Throughout this document, values are a machine-learned model's estimates of what the named functional would produce, not calculations or measurements. Some random noise has been added.

This section concerns N occupying one S site in the first coordination shell of the P_S substitutional defect in 1L molybdenum disulfide, whose binding energy (drop in energy from two distant neutral defects to one neutral pair) in surrogate DFT-HSE06 is about 1.0 eV.
At the surrogate DFT-HSE06 level, the binding energy (energy released when two neutral defects form a neutral pair) for the 1NN complex of a single Hf adatom with an adsorbed Zn atom in 1L molybdenum ditelluride is 2.4 eV.
Going by surrogate DFT-HSE06, the binding energy (positive if they attract) (between neutral defects) for interstitial Na next to interstitial Sc in ZrSiO4 (I41/amd) should be about 0.0 eV.
In the case of Al on Ge's site next to Se on O's site in alpha-quartz GeO2 (P3121), the complex binding energy for neutral defects (isolated defects minus complex) from surrogate DFT-HSE06 is 0.6 eV.
Estimated pairwise binding energy for substitutional Ag on the Te site immediately neighbouring the Au adatom in 1L molybdenum ditelluride (remark: all defects neutral) (surrogate DFT-HSE06): 1.73 eV.
The entry for the lead(111)/Ti-terminated Ti₂AlC(0001) interface with a sheet density of 8.3e14 H atoms per cm² (remark: this method has passed no lab check, and failed one on pairs that react) records the surrogate r2SCAN+rVV10 separation energy per unit area (after relaxation, impurity kept on the side that minimizes the energy) as 1.3 J m⁻².
With exchange and correlation described by surrogate DFT-r2SCAN, the interfacial dopant segregation energy for P substituting for Ge at the interface of a-Sc₀.₉Si₀.₁O₁.₅₅ on germanium(001) (remark: an idealized interface; a learned potential made the glass) is about -0.5 eV.
Note on a single Ta interstitial placed at the VRh₃-on-silicon(111) interface (remark: an idealized interface): segregation energy (final minus initial energy as the dopant leaves the semiconductor interior for the best interface site) with surrogate DFT-r2SCAN is about -2.64 eV.
In surrogate DFT-HSE06, the E_bind (neutral pair from neutral constituents, > 0 is attractive) associated with lanthanum incorporated on the silicon sublattice next to sodium incorporated on the silicon sublattice in zincblende GeSi (F-43m, No. 216, ordered mixed crystal) is 1.86 eV.
